According to ML-r2SCAN, Lu2InAs2(211) (space group P4/mbm) has a surface energy of 0.7 J/m².